Within ML-r2SCAN, CdInAsTe (Pmn2<sub>1</sub>, #31) is found to have a hole mass of 0.43 m₀. K3Er2IrS6 (R-3m) was studied in ML-HSE06 with spin-orbit coupling where it matters, averaged at 300 K, over all directions, where its average hole effective mass (HSE06) equals 1.12 m₀. Within ML-r2SCAN+rVV10, CaBi2S4 (Cmcm) is found to have a hole mass of 0.64 m₀. InHfF<sub>5</sub> (P2<sub>1</sub>/c, #14) was studied in ML-r2SCAN, where its hole mass equals 3.05 m₀. Within ML-r2SCAN+rVV10, K<sub>6</sub>FCl<sub>5</sub> (C2/m, #12) is found to have a hole mass of 7.2 m₀. C<sub>8</sub>H<sub>18</sub>I<sub>4</sub>Si<sub>2</sub> (P-1, #2) was studied in ML-r2SCAN+rVV10, where its hole mass equals 2.42 m₀. Cs<sub>3</sub>ScV<sub>2</sub>O<sub>8</sub> (P-3m1, #164) was studied in ML-r2SCAN, where its hole mass equals 4.1 m₀. Within ML-r2SCAN+U, AgCu<sub>2</sub>F<sub>6</sub> (P-1, #2) is found to have a hole mass of 5.2 m₀. K2ThI5Cl (I4mm) was studied in ML-r2SCAN+rVV10, where its hole mass equals 1.14 m₀. Within ML-r2SCAN+rVV10, C<sub>12</sub>K<sub>13</sub>NO<sub>3</sub>S (P2<sub>1</sub>, #4) is found to have a hole mass of 13.0 m₀. Within ML-r2SCAN, Ba7TbSc7As7H17 (Cc) is found to have a hole mass of 0.96 m₀. Within ML-r2SCAN, Ca<sub>3</sub>La<sub>8</sub>MgH<sub>32</sub> (Immm, #71) is found to have a hole mass of 0.70 m₀. Cs6Cd6SiBi3As2 (P-1) was studied in ML-r2SCAN+rVV10, where its hole mass equals 1.47 m₀. KCaBe2(BO3)2F (P-31c) was studied in ML-r2SCAN, where its hole mass equals 3.3 m₀. Within ML-r2SCAN+rVV10, AlSnAsO<sub>4</sub> (Pnma, #62) is found to have a hole mass of 1.33 m₀. Within ML-r2SCAN, Sr4Ga6O12Te (Cm) is found to have a hole mass of 7.9 m₀.